# Properties predicted by machine learning for materials that may not exist (not simulated directly)

We ran ML-r2SCAN+rVV10 and r2SCAN on orthorhombic Cs$_3$TeF (Pnma, no. 62) and found that its mean polar LO phonon energy is 17.7 meV.
We ran ML-DFT (r2SCAN) on rhombohedral GaAl$_2$F$_9$ (R-3c, no. 167) and found that its bulk modulus (K) is 83 GPa.
We ran ML-r2SCAN+U and HSE06 on orthorhombic TaZr$_{11}$O$_{24}$ (Pmm2, no. 25) and found that its highest thickness coupling coefficient k_t² is 2.95 %.
When orthorhombic Ba$_3$AsN (Pmc2$_1$, no. 26) is calculated with ML-r2SCAN+rVV10 shifted to the HSE06 gap, the refractive index n$_c$ at 589 nm is 3.34.
When monoclinic InBa$_2$Te$_3$Se (Cm, no. 8) is calculated with ML-r2SCAN+rVV10, the cohesive energy is 3.85 eV atom⁻¹.
We ran ML-r2SCAN+U+rVV10 on triclinic CsMnF$_3$ (P-1, no. 2) and found that its elastic stiffness constant C$_{12}$ is 29 GPa.
When rhombohedral HfZnTe$_2$Ir$_2$Rh$_6$ (R-3m, no. 166) is calculated with ML-DFT (r2SCAN), the average interband contribution to Im(ε) in the 800–2500 nm range is 42.2.
We ran ML-r2SCAN + spin-orbit coupling on tetragonal CaRaSi (P4/nmm, no. 129) and found that its spin-splitting parameter α of the conduction band is 0.0000 eV Å.
When trigonal Ba$_2$Si$_2$Ag$_6$PdAu$_4$ (P3m1, no. 156) is calculated with ML-DFT (r2SCAN), the B/G ratio is 3.67.
We ran ML-DFT (r2SCAN) on Ca2AgIn5 (Cmcm) and found that its negative ratio of transverse to axial strain is 0.311.
When tetragonal RuMg$_3$Y$_2$ (P4/mmm, no. 123) is calculated with ML-DFT (r2SCAN), the ε″ (interband, 1 eV) is 35.2.
We ran ML-DFT (r2SCAN) on tetragonal Ir$_7$Fe$_3$TiLa$_{14}$Ca$_7$ (I4/mmm, no. 139) and found that its D$_{calc}$ is 6.51 g/cm³.